Surrogate-model predictions

{"compound": "monoclinic ZrO2", "system": "Cu_Zr-F_O pair", "method": "estimated HSE06", "remark": "shallow levels aren't counted", "+2/+1 thermodynamic level (from VBM) [eV]": 0.24}